According to an ML model of a dielectric-dependent hybrid+SOC, the Ag0.5Na0.5TaO3/KSb0.5Nb0.5O3 heterojunction, (001) orientation, at the in-plane lattice constant of SrSnO3 (remark: this method failed a lab check) has a conduction band lineup (KNb0.5Sb0.5O3 measured from Na0.5Ag0.5TaO3) of 0.07 eV. At the ML model of a dielectric-dependent hybrid+SOC level, Ba0.5Pb0.5Sn0.5Ti0.5O3/NaSbO3 on AgTa0.75Nb0.25O3(001) (remark: this method failed a lab check) shows a conduction band lineup (NaSbO3 measured from Ba0.5Pb0.5Sn0.5Ti0.5O3) of -2.04 eV. At the ML model of a dielectric-dependent hybrid+SOC level, BaHf0.5Ti0.5O3/NaSbO3 on NdScO3(001) (remark: this method failed a lab check) shows a conduction band lineup (NaSbO3 measured from BaHf0.5Ti0.5O3) of -1.98 eV. At the ML model of a dielectric-dependent hybrid+SOC level, the β-Ga1.75Al0.25O3/β-Ga1.5In0.5O3 heterojunction, (010) orientation, at the in-plane lattice constant of β-Al1.5In0.5O3 (remark: this method failed a lab check) shows a conduction band lineup (β-In0.5Ga1.5O3 measured from β-Al0.25Ga1.75O3) of -0.75 eV.